Estimated by a model fitted to DFT

An As_N substitution next to interstitial boron in c-BN was studied in ML-predicted HSE06, where its binding energy for As_N(0) + B_i(-2) → As_N–B_i(-2) equals 1.38 eV.

One Na atom in place of a host Si atom in the first coordination shell of Re at a site normally held by Si in beta-Si3N4 [P63/m] was studied in ML-estimated HSE06 (remark: shallow levels aren't counted), where its position of the -1/-2 level above the VBM equals 2.61 eV.